Surrogate-model predictions

InGaZnO4 (P2/m), Ge atom occupying a Zn site next to Zn substituting for Ga, an ordered alloy
functional: ML-estimated HSE06
binding energy for all-neutral constituents: 3.16 eV

α-Al2O3, nearest-neighbor pair of tin on the aluminum site and substitutional silicon on the aluminum sublattice
functional: ML-predicted HSE06
binding energy of the pair in charge state -4: 0.44 eV

ferroelectric orthorhombic HfO2, interstitial Cu next to interstitial H
functional: ML-predicted HSE06
remark: shallow levels aren't counted
0/-2 ionization level above the VBM: 5.07 eV

wurtzite GaN (P63mc), substitutional P on the N sublattice beside Hf replacing a Ga atom
functional: ML-predicted HSE06
pair binding energy (Hf_Ga(+1) + P_N(0) → Hf_Ga–P_N(+1)): -0.22 eV

diamond cubic Si, Cu_i interstitial paired with an extra, interstitial Fe atom
functional: ML-predicted HSE06
remark: shallow levels aren't counted
ε(+1/0) above the valence band maximum: 0.92 eV

monoclinic Ga2O3, nearest-neighbour configuration of interstitial N and the F-on-O substitution
functional: surrogate HSE06
binding energy (positive if they attract) (F_O(+1) + N_i(+1) → F_O–N_i(+2)): -0.36 eV

ZrO2, Se(i) in the +2 charge state, tetragonal
functional: surrogate r2SCAN
energy barrier for diffusion (excluding formation): 1.44 eV

4H-SiC, Cl on C's site next to interstitial Cr
functional: ML-HSE06
remark: shallow levels aren't counted
transition level above valence band (+1/0): 2.44 eV

wurtzite AlN, Si_N–V_N pair, q = +2
functional: ML-predicted r2SCAN
diffusion barrier: 3.57 eV

Hf0.5Zr0.5O2 in hafnia's polar orthorhombic form, with Hf and Zr in alternate (001) planes, complex of C in place of one Zr atom and substitutional In on the Zr sublattice
functional: surrogate HSE06
remark: shallow levels aren't counted
distance of the +1/0 level below the conduction band: 4.68 eV